| formula | symmetry | functional | ε(0) |
|---|---|---|---|
| TlNbLiF$_{7}$ | P2$_{1}$/c | ML-r²SCAN | 12.2 |
| Mo$_{4}$Sb$_{6}$Te$_{17}$ | P312 | ML-r2SCAN+rVV10 | 39.7 |